## CdSnBi₂ in I4̄2d, No. 122, Bi_Sn–Sn_Bi double antisite, charge: 0
ML-DFT-r2SCAN results
formation energy of a close antisite pair: 0.33 eV

## Sr₃CaRhO₆ in R3̄c, No. 167, Sr_Ca–Ca_Sr double antisite, charge: 0
ML-DFT-r2SCAN results
formation energy of a close antisite pair: 1.47 eV

## TlCrP₂S₇ in C2, No. 5, Cr_S–S_Cr double antisite, charge: 0
ML-r²SCAN+rVV10 results
formation energy of a close antisite pair: 5.02 eV

## LaAu₂Ga in Pmma, No. 51, Ga_Au–Au_Ga double antisite, charge: 0
ML-DFT-r2SCAN results
formation energy of a close antisite pair: 0.24 eV

## LiCuAl₇O₁₄H₅ in R3m, No. 160, Al_Cu–Cu_Al double antisite, charge: 0
ML-r²SCAN+U results
formation energy of a close antisite pair: 2.33 eV

## Ta₅Ge in P3̄c1, No. 165, Ta_Ge–Ge_Ta double antisite, charge: 0
ML-DFT-r2SCAN results
formation energy of a close antisite pair: 0.27 eV

## YRu₂ in Cmce, No. 64, Y_Ru–Ru_Y double antisite, charge: 0
ML-r²SCAN+rVV10 results
formation energy of a close antisite pair: 2.69 eV

## CrFe8P8 in C2, Fe and P on each other's sites, charge: 0
ML-DFT-r2SCAN results
formation energy of a close antisite pair: 3.30 eV

## ScMn₂B₂N in I4/mmm, No. 139, B_Mn–Mn_B double antisite, charge: 0
ML-DFT-r2SCAN results
formation energy of a close antisite pair: 3.88 eV

## TaPdAs in P6̄2m, No. 189, Ta_Pd–Pd_Ta double antisite, charge: 0
ML-DFT-r2SCAN results
formation energy of a close antisite pair: 1.29 eV

## Ge₃Al in P4̄m2, No. 115, Ge_Al–Al_Ge double antisite, charge: 0
ML-DFT-r2SCAN results
formation energy of a close antisite pair: 0.28 eV

## Sr₂Y₁₃Ge₃Ir₂W in P4̄m2, No. 115, Y_Sr–Sr_Y double antisite, charge: 0
ML-DFT-r2SCAN results
formation energy of a close antisite pair: 0.04 eV

## AgSbTe in C2/m, No. 12, Ag_Te–Te_Ag double antisite, charge: 0
ML-r²SCAN+rVV10 results
formation energy of a close antisite pair: 1.11 eV

## SrIrSi in P2₁3, No. 198, Ir_Si–Si_Ir double antisite, charge: 0
ML-DFT-r2SCAN results
formation energy of a close antisite pair: 2.56 eV

## MgMo₆S₈ in P1̄, No. 2, Mo_Mg–Mg_Mo double antisite, charge: 0
ML-DFT-r2SCAN results
formation energy of a close antisite pair: 2.27 eV

## SrGe₂P₂ in P4₂mc, No. 105, Sr_Ge–Ge_Sr double antisite, charge: 0
ML-DFT-r2SCAN results
formation energy of a close antisite pair: 3.36 eV

## Al₃GaMo₁₂N₂₀ in I4̄, No. 82, Al_Mo–Mo_Al double antisite, charge: 0
ML-DFT-r2SCAN results
formation energy of a close antisite pair: 1.33 eV

## Nb₂FeC in P6₃/mmc, No. 194, Fe_Nb–Nb_Fe double antisite, charge: 0
ML-DFT-r2SCAN results
formation energy of a close antisite pair: 1.69 eV

## AgCd₂GaSe₄ in I4̄2m, No. 121, Ag_Cd–Cd_Ag double antisite, charge: 0
ML-DFT-r2SCAN results
formation energy of a close antisite pair: 0.27 eV

## ZnTa₂O₆ in P4₂/mnm, No. 136, Zn_Ta–Ta_Zn double antisite, charge: 0
ML-r²SCAN+U results
formation energy of a close antisite pair: 0.78 eV

## Ta₃CoMoP₄ in P2/m, No. 10, P_Ta–Ta_P double antisite, charge: 0
ML-DFT-r2SCAN results
formation energy of a close antisite pair: 4.42 eV

## LaRhP3 in I4mm, Rh and P on each other's sites, charge: 0
ML-DFT-r2SCAN results
formation energy of a close antisite pair: 1.90 eV

## SrNiZn₃ in Cmcm, No. 63, Sr_Ni–Ni_Sr double antisite, charge: 0
ML-DFT-r2SCAN results
formation energy of a close antisite pair: 2.84 eV

## Pd₅In₃ in Pbam, No. 55, In_Pd–Pd_In double antisite, charge: 0
ML-DFT-r2SCAN results
formation energy of a close antisite pair: 1.14 eV